Values estimated by a neural network for known or invented materials

ML-r²SCAN gives LaHf3N5 in Cmcm a K_0 of 210 GPa.
ML-r²SCAN predicts that Sr2ZnOsO6 in I4/m has a K_0 of 150 GPa.
ML-r²SCAN predicts that Mg15Sn in R-3c has a K_0 of 40.4 GPa.
ML-r²SCAN predicts that AgMg(SeO3)2 in C2/m has a K_0 of 46.7 GPa.